Surrogate-model predictions

| crystal | functional | work of separation [J/m²] |
|---|---|---|
| LaAlO3(10-14) [R-3c] grown on Ca3Ti2O7(100) [Cmc2_1] | estimated r²SCAN+rVV10 | 0.85 |